Estimated by a model fitted to DFT

formula & space group & case & method & remark & result \\
\hline
wurtzite BeO & - & interstitial C atoms in the 0 charge state & ML-predicted r2SCAN & - & migration barrier 1.7 eV \\
C & Fd-3m & nearest-neighbor pair of interstitial K and a Cl atom at an interstitial site & ML-estimated HSE06 & - & binding energy, neutral complex from neutral partners 2.96 eV \\
4H-SiC & - & F on the C sublattice next to Bi on the C sublattice & surrogate HSE06 & - & binding energy (positive if they attract) (Bi_C(-1) + F_C(+1) → Bi_C–F_C(0)) 2.05 eV \\
HfSiO4 & I41/amd & complex of La at a Hf site and Te on the O site & surrogate HSE06 & - & binding energy of the +2 complex 1.69 eV \\
o-HfO2 & Pca21 & C on Hf's site next to Ta on Hf's site & estimated HSE06 & - & stabilization energy of the pair in C_Hf(-4) + Ta_Hf(-1) → C_Hf–Ta_Hf(-5) 0.72 eV \\
wurtzite GaN & - & La substituting for Ga as a nearest neighbour of the V_Ga defect & estimated HSE06 & shallow levels aren't counted & (+2/+1) level measured from the valence band maximum 0.41 eV \\
rutile SnO2 & - & interstitial Fe atom paired with F on the O sublattice at nearest-neighbour distance & ML-HSE06 & shallow levels aren't counted & +2/+1 level relative to the VBM 2.18 eV \\
α-quartz SiO2 & - & complex of Ge at a Si site and a Na_Si substitution & ML-predicted HSE06 & shallow levels aren't counted & ε(+2/+1) measured down from the conduction band edge 7.47 eV \\
monoclinic ZrO2 & - & Mo on the Zr site next to Sb replacing a Zr atom & ML-HSE06 & - & binding energy of the -2 complex -0.1 eV \\
β-Ga2O3 & - & scandium at a gallium site beside rhenium substituting for gallium & surrogate HSE06 & shallow levels aren't counted & transition level for +1/0 relative to the VBM 3.57 eV \\
θ-Al2O3 & - & one Hf atom in place of a host Al atom adjacent to substitutional Zn on the Al site & ML-HSE06 & - & binding energy (positive if they attract) (Hf_Al(+1) + Zn_Al(0) → Hf_Al–Zn_Al(+1)) 0.16 eV \\
c-BN & - & gallium on the boron site next to silicon on the nitrogen site & estimated HSE06 & - & binding energy (positive if they attract) (Fermi level at the conduction band's bottom) -0.21 eV \\
bulk 2H-MoS2 & - & Re on Mo's site next to Sr on Mo's site & ML-HSE06 & - & binding energy of the pair in charge state -1 0.98 eV \\
β-Si3N4 & P63/m & O in place of one N atom beside substitutional In on the Si sublattice & ML-predicted HSE06 & - & binding energy at E_F = mid-gap 1.43 eV \\
diamond cubic Si & - & Au_Si-K_i pair & surrogate HSE06 & - & association energy for Au_Si(-1) + K_i(+1) → Au_Si–K_i(0) 0.71 eV \\
bixbyite In2O3 & - & complex of substitutional K on the In site and Ga on the In sublattice at nearest-neighbour separation & surrogate HSE06 & shallow levels aren't counted & position of the -1/-2 level above the VBM 1.36 eV \\